Estimates, from a fitted model

Columns: ML-estimated C_12 [GPa]; ML-estimated characteristic Debye temperature [K]; ML-estimated volume per atom [Å³/atom]
Pd0.82V0.18, 153 312 14.46
Rb2SeBr6, 11.9 138 32.4
Fm-3m FeCoPd, 147 345 12.90
CrNiRh, 168 435 12.54
Mn3Al2(GeO4)3, 119 607 10.37
ZrBa, 14.2 147 37.7
SrLiF3, 41.9 470 11.68
Zr0.7Ti0.3O2, 128 575 11.28
LuNi3, 111 317 13.90
Gd3Sn2B8P3O26, 58 454 11.79
Ca0.7Ba0.3Se, 24.6 272 28.9
Zn2SiS4, 39.5 340 20.4
YCo5NiGe6, 88 447 13.96
Ba4Zn3F14, 39.6 310 14.91
Ca3Sc2TeS5, 35.2 330 23.6
Rb4Tl3PbSe2Br17, 10.2 117 34.4
LaNi2B2N, 130 460 11.73
SrGeF6, 24.5 292 13.19
Dy3BMoSe9, 28.9 212 23.4
ZrTe1.92S0.08O8, 73 455 12.83
Rb2AgBiCl6, 20.9 164 30.5
Y0.9Sc0.1, 29.2 239 32.2
Fe0.87Ti0.13, 91 431 12.22
Mg2Ba4Sn3, 12.8 182 36.3
cubic CsF3Mg (Pm-3m, No. 221), 34.0 366 15.70
HoCa2O2N, 64 509 14.48
Er3V3Zn4In4S22, 31.0 256 22.1
tetragonal Sn0.5Co0.5O2 (P42/mnm, No. 136), 122 568 10.59
cubic La0.02Sr0.98 (Fm-3m, No. 225), 11.0 143 56.0
Mo5Ge2Si, 166 500 14.65
K0.6Cs1.4AgBiCl6, 20.5 159 31.1
Fe0.39Co0.61, 148 459 11.60